formula  symmetry  method  splitting between the lowest and second-lowest conduction bands [eV]
francium sodium yttrium fluoride FrNaYF<sub>5</sub>  C2/c, monoclinic  ML-DFT-r2SCAN  1.56
Ra5(BO3)3Br  C2221  ML-DFT-r2SCAN  0.86
LaY<sub>8</sub>Al<sub>2</sub>Ga<sub>5</sub>O<sub>24</sub>  R3m, rhombohedral  ML-DFT-r2SCAN  0.37
digold trisulfide (Au<sub>2</sub>S<sub>3</sub>)  Fdd2, orthorhombic  ML-DFT-r2SCAN  0.18
La2S6O21  P-1  ML-DFT-r2SCAN  0.00
magnesium protactinium nitride Mg<sub>2</sub>PaN<sub>3</sub>  Immm, orthorhombic  ML-DFT-r2SCAN  0.53
CaYAl3O7  Cmm2  ML-DFT-r2SCAN  1.05
cerium thorium oxide CeThO<sub>4</sub>  P-3m1, trigonal  ML-DFT-r2SCAN  0.10
calcium gallium selenide CaGa<sub>4</sub>Se<sub>7</sub>  Pmn2<sub>1</sub>, orthorhombic  ML-DFT-r2SCAN  0.07
barium calcium platinum oxide Ba<sub>3</sub>CaPtO<sub>6</sub>  R-3c, rhombohedral  ML-DFT-r2SCAN  0.00
Na<sub>2</sub>ZnSi<sub>2</sub>Se<sub>6</sub>  Cc, monoclinic  ML-DFT-r2SCAN  0.19
C20H15NAl  P21  ML-r2SCAN+rVV10  0.07
B<sub>8</sub>H<sub>14</sub>O<sub>12</sub>La<sub>2</sub>  P-1, triclinic  ML-r2SCAN+rVV10  0.08
Bi9InGe3Se21  R3  ML-DFT-r2SCAN  0.21
Ba<sub>4</sub>ZrTl<sub>4</sub>Hg<sub>2</sub>S<sub>14</sub>  Fd-3m, cubic  ML-DFT-r2SCAN  0.43
YMgSb3Se7  P-1  ML-DFT-r2SCAN  0.29